ML estimates for real and hypothetical materials (not first-principles results)

Formula, Symmetry, Method, ε′(633 nm)
rhombohedral ScTaMn4, R3m, ML-DFT (r2SCAN), 1.8
cubic SrNi2, Fd-3m, ML-DFT (r2SCAN), -4.5
tetragonal Th5Ag, P4212, ML-DFT (r2SCAN), -22.2
Y2Mn5Co12, R-3m, ML-r2SCAN+rVV10, -2.5
tetragonal MnCPdGa, I-4m2, ML-DFT (r2SCAN), 2.5
rhombohedral Sr2Mg3Ga, R-3m, ML-DFT (r2SCAN), -11.5
Y2HfIr4Ge4, Immm, ML-DFT (r2SCAN), 7.1
tetragonal Ca4Rh, I41/amd, ML-DFT (r2SCAN), -6.0